formula, symmetry, method, result
tetragonal RuRh₄Zn₂Bi, P4/nmm, ML-r2SCAN, spin polarization ratio at the Fermi energy (absolute value) 1.4 %
orthorhombic NbRuSi, Pnma, ML-r2SCAN, Debye temperature 494 K